crystal  symmetry  functional  shear modulus G [GPa]
LiMn9Cr4FeRu6  P-3m1  ML-r2SCAN meta-GGA  83
K2Ta3Ti4In3O21  Pnma  ML-r2SCAN meta-GGA  52
HfAl2Si  #42  ML-r2SCAN meta-GGA  82
ZrNiSi3  #65  ML-r2SCAN meta-GGA  101
Y3PdGe3  #12  ML-r2SCAN meta-GGA  58
C10H18O7  #162  ML-r2SCAN+rVV10  7.0
Ba2W5Ge4  #12  ML-r2SCAN meta-GGA  48.5
AgScTe2  #115  ML-r2SCAN+rVV10  7.0
CuFe2V3O12  P-1  ML-r2SCAN+U  38.9
BeScAlO4  #62  ML-r2SCAN meta-GGA  118
La7YV6Re14  #148  ML-r2SCAN meta-GGA  35.3
La2Al3Zn6Ag13Au2  #71  ML-r2SCAN meta-GGA  28.9
Ca3Tl3AsC2O9  Cmm2  ML-r2SCAN meta-GGA  17.3
Ca2Mg2SiAsP3  #4  ML-r2SCAN meta-GGA  35.9
Y4GaAsSe2  #10  ML-r2SCAN meta-GGA  45.4
SmV3Ga2Si3O18  P-3m1  ML-r2SCAN meta-GGA  55